Crystal	Space group	System	Theory	Remark	Result
amorphous Ge0.9Ta0.1O2.05 on InGaP2	-	-	ML-r2SCAN with hybrid band edges	a learned potential made the glass; this method failed a lab check	electron barrier 1.1 eV
FeCS2	R-3m	-	ML-r2SCAN	-	mean electron mass 2.0 electron masses
InAs/MgSeTe (12.5% Te) interface, coherently strained to (001)-oriented InP	-	-	ML-HSE06 with spin–orbit coupling	this method failed a lab check	hole barrier from the first layer into the second 1.5 eV
Zn2(TeO3)Cl2	Pccn	-	ML-HSE06	-	electronic permittivity 3.2
Li₂Ti(OH)₆ bilayer	-	-	ML-r2SCAN+rVV10	this method failed a lab check	work of separation 0.53 J/m²
Si₀.₆₅Mg₀.₃Ta₀.₀₅O₀.₉₅₄N₀.₅₁₄ glass	-	-	an ML model of a learned potential	-	density 3.1 g/cm³
β-AlGaO₃/β-Al₀.₅In₀.₅GaO₃ interface, coherently strained to (001)-oriented β-Al₀.₇₅Ga₁.₂₅O₃	-	-	an ML model of a dielectric-dependent hybrid with spin–orbit coupling	this method failed a lab check	hole barrier from the first layer into the second -0.4 eV
La₃LuO₆	C2, #5	zirconium-for-lutetium substitution (ZrLu)	ML-r2SCAN with HSE06 band edges	further charges may be stable	transition level above valence band (+1/0) 4.6 eV
PSn₃Te₄	Pm3̄m, #221	(110) face	an ML model of the study of adsorption in HSE06 (starting from r2SCAN's structures)	-	adsorption energy of Cl by HSE06 -0.4 eV
Cd (0001)/fluorite-type CdF₂ (110) interface	-	-	ML-r2SCAN+rVV10 with HSE06 band edges	-	electron barrier 0.5 eV
HoCrO3	Pnma	-	ML-r2SCAN	without LO-TO splitting	top optical phonon 700 cm⁻¹
In₀.₆₂₅Al₀.₀₆₂₅Ga₀.₃₁₂₅Sb/In₀.₁₈₇₅Al₀.₈₁₂₅As₀.₆₈₇₅Sb₀.₃₁₂₅ interface, coherently strained to (110)-oriented GaSb	-	-	ML-HSE06 with spin–orbit coupling	this method failed a lab check	hole barrier from the first layer into the second 0.8 eV
IrNi₇In₁₀Zr₂	Pmm2, #25	-	ML-r2SCAN	-	predicted band gap 0.0 eV
Ba9In8Hg3Se24	C222	Er on Hg's site	ML-HSE06	further charges may be stable; 4f levels left out	transition level above valence band (+1/0) 2.0 eV
Ni (111)–monolayer MoSi₂N₄ interface	-	-	ML-r2SCAN+rVV10 with HSE06 band edges	this method failed a lab check	electron barrier 0.2 eV
Sr4PtIn3	Pm	-	ML-r2SCAN	-	plasma frequency 2.7 eV